Surrogate-model predictions

estimated r2SCAN+rVV10 gives Pm-3m KZnF3(110) on R-3m BaGeF6(01-12) a work of separation of 1.02 J/m^2. estimated r2SCAN+rVV10 predicts that cubic platinum(110) grown on cubic ScPt(111) has a work of separation of 5.22 J/m^2. estimated r2SCAN+rVV10 predicts that cubic iridium(111) grown on rhombohedral iridium trifluoride (0001) (remark: this method failed a lab check: work of separation) has a work of separation of 2.06 J/m^2. estimated r2SCAN+rVV10 gives monoclinic Pt3Si(11-1) grown on hexagonal sodium phosphide (10-10) (remark: this method failed a lab check: work of separation) a work of separation of 1.61 J/m^2. estimated r2SCAN+rVV10 gives Pm-3m Cu3Au(100) on P6/mmm AlB2(0001) a work of separation of 3.61 J/m^2. estimated r2SCAN+rVV10 gives tetragonal yttrium orthovanadate (110) grown on tetragonal zirconia(001) a work of separation of 1.33 J/m^2. estimated r2SCAN+rVV10 predicts that tetragonal TiGa3(112) grown on cubic Nb3Au(100) has a work of separation of 3.75 J/m^2. estimated r2SCAN+rVV10 gives cubic tetrairon nitride (111) grown on monoclinic calcium dialuminate (100) (remark: this method failed a lab check: work of separation) a work of separation of 1.52 J/m^2. estimated r2SCAN+rVV10 predicts that orthorhombic Nb5B6(010) grown on cubic tantalum carbide (100) has a work of separation of 5.47 J/m^2. estimated r2SCAN+rVV10 gives cobalt(0001) deposited on Co-terminated cobalt monosilicide (111) (remark: this method has passed no lab check, and failed one on pairs that react) a work of separation of 3.75 J/m^2. estimated r2SCAN+rVV10 predicts that cubic cobalt monosilicide (110) grown on cubic zirconia(110) (remark: this method failed a lab check: work of separation) has a work of separation of 1.5 J/m^2. estimated r2SCAN+rVV10 gives Pm-3m MgAu(110) on Pm-3m ScAl3(110) a work of separation of 1.98 J/m^2.